Rough figures, taken from calculations and perturbed at random

We ran approximate HSE06 hybrid DFT on Ca on Ga's site next to Zr on Ga's site in β-Ga2O3 (C2/m) and found that its binding energy for (Ca$_\text{Ga}$-Zr$_\text{Ga}$)[0] formed from Ca$_\text{Ga}$[-1] + Zr$_\text{Ga}$[+1] (energy released on pairing) is 0.91 eV. We ran approximate HSE06 hybrid DFT on the O self-interstitial next to the O self-interstitial in indium gallium zinc oxide (P2/m) (ordered alloy phase) and found that its binding energy for (O$_\text{i}$-O$_\text{i}$)[+2] formed from O$_\text{i}$[+1] + O$_\text{i}$[+1] (energy released on pairing) is 0.16 eV. When Si replacing Zr next to C replacing O in baddeleyite (zirconium(IV) oxide) is calculated with approximate HSE06 hybrid DFT, the binding energy for E$_{F}$ at midgap (energy released on pairing) is 3.07 eV. We ran approximate HSE06 hybrid DFT on interstitial F next to substitutional Bi in germanium and found that its binding energy for neutral defects (energy released on pairing) is 1.08 eV. We ran approximate HSE06 hybrid DFT on interstitial O in monoclinic HfO2 (P21/c) and found that its transition level ε(0/+1) measured down from the CBM is 4.23 eV. We ran approximate HSE06 hybrid DFT on C replacing Si next to Al replacing Si in β-trisilicon tetranitride (P6$_{3}$/m) and found that its transition level ε(-2/-1) measured from the VBM is 4.25 eV. We ran approximate HSE06 hybrid DFT on S$_\text{i}$ diffusion in bixbyite scandium sesquioxide (Ia$\bar{3}$) (+2 charge state) and found that its 3D migration barrier is 0.92 eV. We ran approximate HSE06 hybrid DFT on Mn replacing Ga next to As replacing N in gallium mononitride and found that its binding energy for E$_{F}$ at midgap (energy released on pairing) is 1.1 eV. When interstitial Cl next to substitutional Ge in elemental silicon is calculated with approximate HSE06 hybrid DFT, the binding energy for (Ge$_\text{Si}$-Cl$_\text{i}$)[0] formed from Ge$_\text{Si}$[0] + Cl$_\text{i}$[0] (energy released on pairing) is 0.19 eV. We ran approximate HSE06 hybrid DFT on P replacing Si next to Al replacing Si in 4H-carborundum and found that its binding energy for E$_{F}$ at the VBM (energy released on pairing) is 0.22 eV. When Si replacing Al next to La replacing Al in α-aluminum(III) oxide (R$\bar{3}$c) is calculated with approximate HSE06 hybrid DFT, the transition level ε(+1/+2) measured from the VBM is 0.09 eV. We ran approximate HSE06 hybrid DFT on Ge on Si's site next to interstitial H in alpha-quartz SiO2 (P3221) and found that its binding energy for E$_{F}$ at midgap (energy released on pairing) is 0.22 eV. We ran approximate HSE06 hybrid DFT on a Ga-on-As antisite defect next to an As-on-Ga antisite defect in gallium monoarsenide and found that its binding energy for (As$_\text{Ga}$-Ga$_\text{As}$)[+1] formed from As$_\text{Ga}$[+2] + Ga$_\text{As}$[-1] (energy released on pairing) is 2.06 eV. When the N self-interstitial next to Hf replacing Al in aluminium nitride is calculated with approximate HSE06 hybrid DFT, the transition level ε(-2/0) measured from the VBM is 4.78 eV. When Ge replacing Y next to Ca replacing Y in cubic yttrium sesquioxide is calculated with approximate HSE06 hybrid DFT, the transition level ε(-2/0) measured down from the CBM is 1.97 eV. When Y replacing Zr next to La replacing Zr in ordered Hf$_{0.5}$Zr$_{0.5}$O$_{2}$ (Pc) (ordered alloy phase) is calculated with approximate HSE06 hybrid DFT (remark: the host may rearrange around La_Zr–Y_Zr(+2); the host may rearrange around La_Zr(+2)), the binding energy for (La$_\text{Zr}$-Y$_\text{Zr}$)[+2] formed from La$_\text{Zr}$[+2] + Y$_\text{Zr}$[0] (energy released on pairing) is 0.96 eV.